Machine-learning estimates for possibly hypothetical materials (not calculations)

| crystal | theory | remark | electron barrier from the first layer into the second [eV] |
|---|---|---|---|
| Ge<sub>0.5625</sub>Si<sub>0.4375</sub>/Al<sub>0.3125</sub>In<sub>0.6875</sub>As heterojunction on a (110) GaAs substrate | ML-HSE06+SOC | this method failed a lab check | -0.05 |
| Al0.0625Ga0.9375As0.8125P0.1875/GaAs on AlAs(001) | ML-HSE06+SOC | this method failed a lab check | -0.13 |
| AlAs/In<sub>0.5</sub>Al<sub>0.125</sub>Ga<sub>0.375</sub>As heterojunction on a (001) InP substrate | ML-HSE06+SOC | this method failed a lab check | -0.49 |
| In<sub>0.1875</sub>Al<sub>0.625</sub>Ga<sub>0.1875</sub>As/AlAs heterojunction on a (110) GaAs substrate | ML-HSE06+SOC | this method failed a lab check | -0.12 |
| Ge<sub>0.6875</sub>Si<sub>0.3125</sub>/Ge<sub>0.3125</sub>Si<sub>0.6875</sub> heterojunction on a (001) Si<sub>0.75</sub>Ge<sub>0.25</sub> substrate | ML-HSE06+SOC | this method failed a lab check | -0.16 |
| Ga<sub>0.25</sub>In<sub>0.75</sub>Sb/Al<sub>0.125</sub>In<sub>0.875</sub>Sb heterojunction on a (110) InP substrate | ML-HSE06+SOC | this method failed a lab check | 0.07 |
| Ge/AlP<sub>0.125</sub>As<sub>0.875</sub> heterojunction on a (001) GaAs<sub>0.5625</sub>Sb<sub>0.4375</sub> substrate | ML-HSE06+SOC | this method failed a lab check | 0.21 |
| GaAs/Ga<sub>0.375</sub>In<sub>0.625</sub>As heterojunction on a (001) AlAs substrate | ML-HSE06+SOC | this method failed a lab check | -0.47 |
| Al<sub>0.9375</sub>In<sub>0.0625</sub>P/GaSb<sub>0.6875</sub>As<sub>0.3125</sub> heterojunction on a (001) GaAs substrate | ML-HSE06+SOC | this method failed a lab check | 0.43 |
| GaAs0.0625Sb0.9375/MgSe0.375Te0.625 on InP(001) | ML-HSE06+SOC | this method failed a lab check | 0.31 |
| Si<sub>0.0625</sub>Ge<sub>0.84375</sub>Sn<sub>0.09375</sub>/Ge<sub>0.03125</sub>Si<sub>0.96875</sub> heterojunction on a (110) Ge<sub>0.875</sub>Sn<sub>0.125</sub> substrate | ML-HSE06+SOC | this method failed a lab check | -0.28 |
| MgTe/CdTe<sub>0.8125</sub>S<sub>0.1875</sub> heterojunction on a (001) CdTe substrate | ML-HSE06+SOC | this method failed a lab check | -1.27 |